Estimates, from a fitted model

ML-estimated Debye θ [kelvin]
YAgAs2: 280
Co2CO4: 499
InBMn: 377
Pt0.23Ru0.77: 452
HoS2SiC: 322
SZnAs: 283
Lu3Bi4Pt3 (space group I-43d): 180
MgNi2Si2: 457